Rough figures, taken from calculations and perturbed at random

crystal & space group & system & method & result \\
\hline
wurtzite AlN & P6₃mc & defect pair of a missing nitrogen atom and germanium incorporated on the aluminum sublattice & approximate HSE & transition level above valence band (+3/+2) 0.06 eV \\
alpha-quartz SiO₂ & - & defect pair of tin incorporated on the silicon sublattice and fluorine incorporated on the oxygen sublattice & approximate HSE & transition level above valence band (+1/0) 3.39 eV \\